# Learned estimates of DFT results for real and hypothetical materials (not first-principles results)

1. BaY2O4 [C2/m], point defect O_i: ML-HSE06 hybrid DFT (remark: further charges may be stable) acceptor ionization energy (0/1-) 2.1 eV
2. Zr2Si3 [Cmcm]: ML-r2SCAN meta-GGA bulk elastic modulus 138 GPa
3. Sc2IrGa3 [P6_3/mmc], (10-10) surface: ML-r2SCAN meta-GGA E_vac − EF 3.6 eV
4. CaNi4Si4 [I4/m]: ML-r2SCAN meta-GGA (remark: without LO-TO splitting) highest-frequency Γ mode without LO–TO splitting 478 cm-1
5. ScZrNi4Ga2 [Pmm2]: ML-r2SCAN meta-GGA predicted band-gap energy 0.0 eV
6. Ca2Au2SbP [P3m1]: ML-r2SCAN meta-GGA bulk elastic modulus 65 GPa
7. TbAu6Zn6 [Immm]: ML-r2SCAN meta-GGA (remark: 4f levels left out) predicted band-gap energy 0.0 eV
8. Si0.74Ge0.26OxNy glass (N/(N+O) = 0.51): ML-r2SCAN+rVV10 (remark: a learned potential made the glass) E-modulus 144 GPa
9. HfRhPtAg [I-4m2]: ML-r2SCAN meta-GGA predicted band-gap energy 0.0 eV
10. amorphous B71Si22H7 at 1.987 g/cm³: ML-r2SCAN+rVV10 (remark: a learned potential made the glass) E-modulus 150 GPa
11. Ag2Ru2O7 [Imma], (031) surface: ML-RPBE ΔE_CO* (RPBE) -0.7 eV
12. SrTiO3/CaHfxTi1−xO3 (x = 0.25), pseudomorphic on Sr0.5Ca0.5ZrO3(001): an ML model of a dielectric-dependent hybrid + spin-orbit coupling (remark: this method failed a lab check) conduction-band edge of CaHf0.25Ti0.75O3 above that of SrTiO3 0.2 eV
13. TaRu2Pt [P4/mmm], (102) surface: ML-r2SCAN meta-GGA ΔE_H* (r2SCAN) -0.9 eV
14. AlF3(11−20)/Y(0001) interface: ML-r2SCAN+rVV10 with HSE06 band edges Ec − EF at the interface 2.6 eV
15. CrAg2Se4 in bilayer form: ML-r2SCAN+rVV10 (remark: this method failed a lab check) work of adhesion 0.35 J/m^2
16. CdSe1−xTex (x = 0.0625)/In0.5Ga0.5As0.5Sb0.5, pseudomorphic on GaSb(001): ML-HSE06 + spin-orbit coupling (remark: this method failed a lab check) conduction-band edge of In0.5Ga0.5As0.5Sb0.5 above that of CdSe0.9375Te0.0625 0.1 eV
17. bilayer CdI2O6: ML-r2SCAN+rVV10 (remark: this method failed a lab check) work of adhesion 0.79 J/m^2
18. amorphous Hf83Si13Ba4 oxynitride with 20% N: ML-r2SCAN meta-GGA (remark: a learned potential made the glass) low-frequency dielectric constant 18
19. InAsSe3 [R3m]: ML-HSEsol (remark: without LO-TO splitting) highest-frequency Γ mode without LO–TO splitting 238 cm-1
20. Ti6WO15 [P21/m]: ML-r2SCAN meta-GGA high-frequency dielectric constant ε∞ (r2SCAN) 6.2
21. Ca3Ti/amorphous ZrO2: ML-r2SCAN meta-GGA (remark: a learned potential made the glass) work per unit area to separate the interface without relaxation 3.7 J/m^2
22. In0.1875Al0.75Ga0.0625As/AlAs1−xSbx (x = 0.125), pseudomorphic on GaAs(001): ML-HSE06 + spin-orbit coupling (remark: this method failed a lab check) valence-band edge of In0.1875Al0.75Ga0.0625As above that of AlAs0.875Sb0.125 -0.1 eV
23. ScPt on diamond(110): ML-r2SCAN with HSE06 band edges (remark: this method failed a lab check) Ec − EF at the interface 4.4 eV
24. Ga46S27Se20Si7 glass: ML-r2SCAN+D3 (remark: a learned potential made the glass) E_form -0.6 eV/atom
25. AuCa on amorphous Al2O3: ML-r2SCAN meta-GGA (remark: a learned potential made the glass; this method failed a lab check) Φm,eff 3.3 eV
26. K3Gd(BO3)2 [Pnma], point defect N_O: ML-HSE06 hybrid DFT (remark: further charges may be stable) acceptor ionization energy (0/1-) 2.8 eV
27. amorphous In9Te77Se14: ML-r2SCAN with HSE06's shift (remark: a learned potential made the glass; this method failed a lab check) predicted Eg (Tauc) 0.6 eV
28. Hg0.3125Mg0.6875Se0.8125Te0.1875/AlSb, pseudomorphic on AlAs0.6Sb0.4(001): ML-HSE06 + spin-orbit coupling (remark: this method failed a lab check) valence-band edge of Hg0.3125Mg0.6875Se0.8125Te0.1875 above that of AlSb -1.3 eV
29. BeCd4Se5 [R3m], (11-23) surface: ML-r2SCAN meta-GGA E_surf 0.5 J/m^2
30. monoclinic ZrF4, (31-1) surface: ML-r2SCAN meta-GGA E_vac − E_VBM 10.2 eV
31. C13H20GaNO2 [P-1]: ML-r2SCAN+rVV10 me* 7 mₑ
32. Ta on 4H-SiC(000-1): ML-r2SCAN with HSE06 band edges (remark: this method failed a lab check) Ec − EF at the interface 0.8 eV